Estimates, from a fitted model

Columns: ML-estimated refractive index; ML-estimated hardness H [GPa]; ML-estimated highest zone-centre phonon frequency [cm^-1]; ML-estimated static dielectric constant ε(0)
Cs2MnCl4 is 1.63, 0.55, 250, 6.6
monoclinic K₀.₉₇H₀.₀₃FeS₂O₈ (C2/m) is 1.69, 4.34, 1300, 8.2
CuH2 is 2.44, 2.70, 1800, 11.8
Lu1 Te3 Y1 is 3.34, 1.84, 170, 17.6
Ca3Mo2(SiO4)3 (Ia-3d) is 1.83, 11.3, 930, 8.3
H2Zn is 1.93, 1.77, 1800, 9.0
Er₀.₈₈La₀.₁₂Cr₀.₈In₀.₂O₃ is 2.18, 13.1, 710, 19.2
CaN2O7H2 is 1.58, 0.72, 2400, 5.7